Estimates, from a fitted model

Columns: ML-estimated fundamental gap [eV]; ML-estimated Debye θ [K]; ML-estimated bulk modulus [GPa]; ML-estimated formation enthalpy [eV/atom]; ML-estimated highest zone-centre phonon frequency [cm-1]
Ga₀.₇₉₆In₀.₂₀₄As₀.₀₇Sb₀.₉₃ is 0.53 250 55 -0.20 235
NiRb₂Ge₃Se₈ is 1.6 170 21 -0.64 327
HgSnBaSe₄ is 2.2 160 27 -0.95 254
Cs2KYCl6 (space group Fm-3m) is 6.9 180 18 -2.51 287
La₀.₆₄Y₀.₃₆H₃ is 2.2 420 70 -0.61 1575
SrScCuSe3 is 1.7 250 55 -1.65 239
Tl₃TaS₃.₈Se₀.₂ is 2.1 120 21 -0.70 405
Rb0.0825InCu0.4675Ag0.4S2 is 1.5 240 57 -0.61 344
F7Fe0.04KTi1.96 is 5.6 400 58 -3.59 604
EuCr₂Se₄ (space group Fddd) is 1.1 240 62 -1.15 277
CoSn₃Tl₂S₈ is 1.6 200 29 -0.52 368
CdLiSb (space group P4/nmm) is 0.62 240 41 -0.44 238
Fe₀.₇Co₀.₃Te is 0.55 200 37 -0.17 248
FeNaRb₂Br₆ is 1.7 150 18 -1.51 222
Al₇CsSe₁₁ is 3.2 220 28 -1.20 451
Si₀.₉Sn₀.₁ (space group Fd-3m) is 0.9 510 90 -0.01 512
CrV4Se8 is 0.23 280 72 -0.86 326
Cr₀.₁Co₀.₉Br₃O₉ is 2.7 250 23 -0.20 952
Ga₀.₃In₁.₇Se₃ is 1.9 190 34 -0.67 265
Nd3Zn3P5 is 0.67 330 76 -1.08 327
TlIn₀.₇₅Bi₀.₂₅S₂ is 1.7 180 40 -0.55 283
In3AsSe3 is 1.3 190 31 -0.57 241
Y2MgSnO6 is 5.0 520 160 -3.20 674
KSrCo2F7 is 4.5 380 65 -2.97 510